Learned estimates of DFT results for known or invented materials (not simulated directly):

IrSn2/Si(111) metal-semiconductor junction | ML-r2SCAN with HSE06 band edges (remark: this method failed a lab check) | electron barrier height 0.69 eV
Co2P/GaN(10-10) metal-semiconductor junction | ML-r2SCAN with HSE06 band edges (remark: this method failed a lab check) | electron barrier height 0.99 eV
YSb/Si(110) metal-semiconductor junction, with La segregation | ML-r2SCAN with HSE06 band edges (remark: this method failed a lab check) | electron barrier height 0.55 eV
ZrNi/O-terminated diamond(111) metal-semiconductor junction | ML-r2SCAN with HSE06 band edges (remark: this method failed a lab check) | electron barrier height 3.73 eV
LaSi/GaN(000-1) metal-semiconductor junction | ML-r2SCAN with HSE06 band edges (remark: this method failed a lab check) | electron barrier height 0.88 eV
Ti3Pt5/ZnSe(001) metal-semiconductor junction | ML-r2SCAN with HSE06 band edges (remark: this method failed a lab check) | electron barrier height 1.15 eV
Re/AlGaN2(0001) metal-semiconductor junction | ML-r2SCAN with HSE06 band edges (remark: this method failed a lab check) | electron barrier height 2.07 eV
TaPt2/Ga2AsSb(001) metal-semiconductor junction | ML-r2SCAN with HSE06 band edges (remark: this method failed a lab check) | electron barrier height 0.15 eV
HfMo2/SiGe(110) metal-semiconductor junction | ML-r2SCAN with HSE06 band edges (remark: this method failed a lab check) | electron barrier height 0.54 eV
TiGa3/AlN(0001) metal-semiconductor junction | ML-r2SCAN with HSE06 band edges (remark: this method failed a lab check) | electron barrier height 2.73 eV
Y5Ge3/6H-SiC(0001) metal-semiconductor junction | ML-r2SCAN with HSE06 band edges (remark: this method failed a lab check) | electron barrier height 0.83 eV
LaCu2 on Si(110) | ML-r2SCAN with HSE06 band edges (remark: this method failed a lab check) | electron barrier height 0.47 eV